Throughout this document, values are a machine-learned model's estimates of what the named functional would produce, not calculations or measurements. Some random noise has been added.

The predicted stepwise interstitial binding energy for a vacancy decorated with two As on adjacent substitutional sites in α-germanium after capturing the Na_i defect (remark: all defects neutral), using surrogate HSE06, is 1.45 eV.
For reference, the surrogate HSE06 E_bind (positive = bound) for neutral pair from neutral constituents for the Cd-La pair (Cd_{Ge}–La_{Ge}) in Ge is about 1.2 eV.
The surrogate HSE06 value of the incremental interstitial binding energy for the F_i defect held at the vacancy-dopant cluster Bi4V in Ge (germanium) (remark: all defects neutral) is 1.02 eV.
Estimated interstitial trapping energy (energy before capture minus energy after, neutral charge states throughout) for interstitial H attached to the Sb4V cluster in diamond-cubic Ge (Fd-3m) (surrogate HSE06): about 1.2 eV.
The short answer is that the surrogate HSE06 binding energy (positive if they attract) (between neutral defects) for La substituting for Ge neighboring an interstitial Zn atom (La_{Ge}–Zn_{i}) in zinc-blende Si0.5Ge0.5 (an ordered alloy) is about 2.7 eV.
The surrogate HSE06 value of the pairing energy for neutral pair from neutral constituents (positive = bound) for Fe on Ge's site next to Sr on Ge's site in zinc-blende SiGe (F-43m, an ordered alloy) is 0.9 eV.
Modelling the complex formed when a single S interstitial joins a single BV defect in Ge (remark: all defects neutral) with surrogate HSE06, one finds that the stepwise interstitial binding energy is 4.5 eV.
